{"formula": "aluminum phosphide/cadmium sulfide interface, coherently strained to (110)-oriented GaAs0.9375P0.0625", "xc": "ML-HSE06 + SOC", "remark": "this method failed a lab check", "CBO (CdS − AlP) [eV]": -0.58}
{"formula": "Al0.4375Ga0.5625As0.375P0.625/AlAs on GaAs(001)", "xc": "ML-HSE06 + SOC", "remark": "this method failed a lab check", "CBO (AlAs − Al0.4375Ga0.5625As0.375P0.625) [eV]": 0.01}